Wherever a method is named below, the value is a machine-learned estimate of what it would give, not a calculation or measurement. Some random noise has been added.

Note on the N4V complex in Ge with the W interstitial attached: attachment energy (one extra neutral interstitial joining a neutral cluster, positive if bound) with ML-predicted HSE06 is about 3.4 eV.
Modelling substitutional Cl paired with Au at an interstitial site at nearest-neighbour distance in Si (Fd-3m) with ML-predicted HSE06, one finds that the pair stabilization energy (energy saved by combining two neutral defects into a neutral complex) is 2.2 eV.
Checked the ML-predicted HSE06 neutral-pair binding energy (positive when the pair is more stable than its separate neutral parts) for a pair of adjacent defects in SiGe, ordered as zinc blende (the real alloy is random) comprising Bi occupying one Si site and substitutional Cu on the Ge site and got about 1.3 eV.
The ML-predicted HSE06 functional places the defect-defect binding energy for the nearest-neighbour configuration of Y at a site normally held by Ge and an extra S atom between lattice sites in Ge (remark: all defects neutral) at 2.10 eV.
The attachment energy (one extra neutral interstitial joining a neutral cluster, positive if bound) that ML-predicted HSE06 assigns to Si (Fd-3m) containing Cr at an interstitial site attached to a vacancy decorated with one Se on adjacent substitutional sites is 2.77 eV.
With ML-predicted HSE06, the total vacancy-dopant binding energy for a complex of one vacancy and one S and two Al on adjoining lattice sites in Si (Fd-3m) (remark: all defects neutral) is 5.3 eV.
Modelling the dopant-decorated vacancy Bi2InV in germanium with ML-predicted HSE06, one finds that the overall cluster binding energy (all species neutral, positive when more stable than the fully separated parts) is 4.4 eV.
The ML-predicted HSE06 functional places the pairing energy (isolated neutral defects minus neutral pair, positive if bound) for silicon with one As atom in place of a host Si atom sitting right next to Nb substituting for Si at 0.6 eV.
Next is Sc substituting for Si paired with one Al atom in place of a host Si atom at nearest-neighbour distance in SiGe, ordered as zinc blende (the real alloy is random), where ML-predicted HSE06 puts the pair stabilization energy (energy saved by combining two neutral defects into a neutral complex) at 0.4 eV.
As for a defect pair in silicon with substitutional Ti on the Si site next to Ti on a host lattice site (remark: all defects neutral), the defect-defect binding energy with ML-predicted HSE06 comes out at 2.2 eV.
Estimated binding energy (separated minus paired, all defects neutral) for the nearest-neighbour configuration of substitutional Sn on the Ge site and the Hf interstitial in SiGe, ordered as zinc blende (the real alloy is random) (ML-predicted HSE06): 0.3 eV.
As for a single Ti atom replacing Si adjacent to the Ba_Si substitutional defect in Si (Fd-3m), the pair binding energy (neutral charge states, negative if unbound) with ML-predicted HSE06 comes out at about 2.3 eV.
System: substitutional Ni on the Ge site and the Na-on-Si substitution side by side in SiGe (F-43m); functional: ML-predicted HSE06; pair stabilization energy (energy saved by combining two neutral defects into a neutral complex): 2.3 eV.
